Learned estimates of DFT results for real and hypothetical materials (not calculations).

Calculations on Ta(110) on KMgF3(110) (cubic perovskite structure) with ML-r²SCAN+rVV10 with HSE06 band edges yield an n-type Schottky barrier of 2.87 eV.
With ML-r²SCAN, we obtain for Cd2Se3O8 (C2/c) a high-frequency dielectric constant ε∞ of 3.45.
With ML-r²SCAN, we obtain for one bromine and one sulfur atom with their lattice sites swapped in lanthanum sulfide bromide (P4/nmm, no. 129) (charge: 0) an antisite pair formation energy (nearby sites) of 0.84 eV.
Calculations on Mg₅GeV₁₂O₃₆ (Pmmn, no. 59) with ML-r²SCAN yield an εs of 12.4.
Calculations on a NiAl(110) contact to 1L arsenene with ML-r²SCAN+rVV10 with HSE06 band edges (remark: this method failed a lab check) yield an n-type Schottky barrier of 0.66 eV.
Calculations on the (001) surface of BaSrCa2Mg8N8 (P2/m) with ML-r²SCAN+rVV10 yield a VBM depth below vacuum of 2.01 eV.
Calculations on Fe₁₄CoRu (Cmmm, no. 65) with ML-r²SCAN yield an estimated band gap of 0.00 eV.
Calculations on amorphous La74Co26 oxide with ML-r²SCAN+rVV10 (remark: a learned potential made the glass) yield a mass density ρm of 6.16 g cm⁻³.
Calculations on amorphous S46Zn27Si27 oxide with ML-r²SCAN+rVV10 (remark: a learned potential made the glass) yield a Young's modulus of 49.1 GPa.
With ML-r²SCAN with HSE06 band edges, we obtain for a platinum vacancy in KPt₂S₃ (R-3m, no. 166) (remark: further charges may be stable) an E(+/0) - E_VBM of 0.57 eV.
Calculations on a VTe₂ contact to 1L arsenene with ML-r²SCAN+rVV10 yield an energy per unit area to separate the interface into unrelaxed slabs of 0.26 J/m^2.
Calculations on the Ca₄Sb₂O(001)/pyrochlore Y₂Zr₂O₇(100) interface with ML-r²SCAN+rVV10 with HSE06 band edges yield a VBO (film relative to the substrate) of 3.47 eV.
With ML-r²SCAN, we obtain for a Sr₃Mg₂CdZn₃P₆(11-20) slab (P31m, no. 157) a surface energy of 0.82 J/m^2.
With ML-r²SCAN+rVV10, we obtain for Ba₆Au₂Zn (Ibam, no. 72) an estimated band gap of 0.00 eV.
With ML-r²SCAN+rVV10 with HSE06 band edges, we obtain for the NiPS₃(001)/RbDyO₂(0001) interface (remark: 4f levels left out) a VBO (film relative to the substrate) of -1.36 eV.
Calculations on Gd₂GeI₂ (P-3m1, no. 164) with ML-r²SCAN+rVV10 yield a conduction-band effective mass of 0.35 m0.